Estimates, from a fitted model

Columns: ML-estimated bulk modulus [gigapascals]; ML-estimated thermal conductivity [W/(cm K)]; ML-estimated volume per atom [Å³]
BGaMo 223, 0.273, 11.91
FeH₅I₆O₁₃P₅ 17.8, 0.0170, 18.47
PdRu₃ 271, 0.76, 13.87
CIr₄ 362, 0.482, 12.69
Pb₀.₉₇Ir₀.₀₃Cl₂ 32.4, 0.0061, 26.3
Al(BrO3)3 26.4, 0.0234, 14.52
Ba₂H₆Mg 37.5, 0.0356, 14.50
Sm2SrGa2S7 59, 0.0099, 22.7